Values estimated by a neural network for known or invented materials (not simulated directly)

ML-r2SCAN+rVV10 run on HfNb3VW3O16 (space group P-6m2, No. 187) finished: F_vib including zero-point energy at 298 K = 48 meV atom⁻¹
ML-r²SCAN run on CaIn2O2(OH)4 (space group C2/c) finished: F_vib including zero-point energy at 298 K = 118 meV atom⁻¹
ML-r²SCAN run on cuprous thiocyanate (CuSCN) (space group P63mc, No. 186) finished: F_vib including zero-point energy at 298 K = 38 meV atom⁻¹
ML-r2SCAN+U run on CrMoO5 (space group Pcca, No. 54) finished: F_vib including zero-point energy at 298 K = 52 meV atom⁻¹
ML-r²SCAN run on CsRa2Sr2Sb3 (space group P4/mmm, No. 123) finished: F_vib including zero-point energy at 298 K = -87 meV atom⁻¹
ML-r²SCAN run on Ca2AlSnP (space group P21/m, No. 11) finished: F_vib including zero-point energy at 298 K = -19 meV atom⁻¹
ML-r²SCAN run on Ag3AsCd2O6 (space group I-42m) finished: F_vib including zero-point energy at 298 K = 1 meV atom⁻¹
ML-r2SCAN+rVV10 run on K3La3US8 (space group R-3m, No. 166) finished: F_vib including zero-point energy at 298 K = -26 meV atom⁻¹
ML-r²SCAN run on marcasite sodium hyperoxide finished: F_vib including zero-point energy at 298 K = 14 meV atom⁻¹
ML-r2SCAN+U run on HfGaO4 (space group P2/c, No. 13) finished: F_vib including zero-point energy at 298 K = 43 meV atom⁻¹
ML-r²SCAN run on MoHf5 (space group I41/acd, No. 142) finished: F_vib including zero-point energy at 298 K = -50 meV atom⁻¹
ML-r2SCAN+U run on MnSe6O13 (space group P-1) finished: F_vib including zero-point energy at 298 K = 31 meV atom⁻¹
ML-r²SCAN run on CaCdF4 (space group I41/amd, No. 141) finished: F_vib including zero-point energy at 298 K = 7 meV atom⁻¹
ML-r²SCAN run on NaLiTi3O7 (space group P-1, No. 2) finished: F_vib including zero-point energy at 298 K = 48 meV atom⁻¹
ML-r²SCAN run on InFeTi2O7 (space group C2, No. 5) finished: F_vib including zero-point energy at 298 K = 43 meV atom⁻¹
ML-r2SCAN+rVV10 run on C6H16Br4Be2N2 (space group P21/c, No. 14) finished: F_vib including zero-point energy at 298 K = 185 meV atom⁻¹
ML-r²SCAN run on Rb8Sr3Lu2Sn3O16 (space group I-4, No. 82) finished: F_vib including zero-point energy at 298 K = -5 meV atom⁻¹
ML-r²SCAN run on BeB9N (space group R-3m, No. 166) finished: F_vib including zero-point energy at 298 K = 128 meV atom⁻¹
ML-r²SCAN run on Ba7I2F12 (space group F222, No. 22) finished: F_vib including zero-point energy at 298 K = -28 meV atom⁻¹
ML-r²SCAN run on Zr6CoSb2 (space group C2/m) finished: F_vib including zero-point energy at 298 K = -28 meV atom⁻¹
ML-r2SCAN+U+rVV10 run on In3Mo2Cl9 (space group P63/mmc, No. 194) finished: F_vib including zero-point energy at 298 K = -46 meV atom⁻¹
ML-r²SCAN run on ZnGaNiSb4Pd (space group P4/mmm, No. 123) finished: F_vib including zero-point energy at 298 K = -50 meV atom⁻¹
ML-r2SCAN+rVV10 run on antimony(III) iodide (SbI3) (space group R-3, No. 148) finished: F_vib including zero-point energy at 298 K = -87 meV atom⁻¹
ML-r²SCAN run on Li2MgGeO4 (space group I-42m) finished: F_vib including zero-point energy at 298 K = 60 meV atom⁻¹